Surrogate-model predictions

Task: estimate the ML-estimated HSE06 hybrid DFT result for the Bi_C–Ge_C pair in 3C-SiC (F-43m).
Answer: binding energy (positive if they attract) (Bi_C(+1) + Ge_C(0) → Bi_C–Ge_C(+1)) -0.18 eV

Task: estimate the estimated HSE06 hybrid DFT result for the Lu_Hf–Vac_Hf pair in monoclinic HfO2 (P21/c) (remark: shallow levels aren't counted).
Answer: transition level above valence band (-3/-5) 2.39 eV

Q: What does surrogate HSE06 hybrid DFT give for vacancy-mediated carbon diffusion on the oxygen sublattice in Al2O3 (aluminum oxide) (R-3c) (corundum, q=+2)?
A: The migration barrier is 2.62 eV.

Task: estimate the estimated HSE06 hybrid DFT result for the C_O–Sb_Si pair in low quartz (SiO2) (remark: shallow levels aren't counted).
Answer: transition level above valence band (+2/+1) 1.24 eV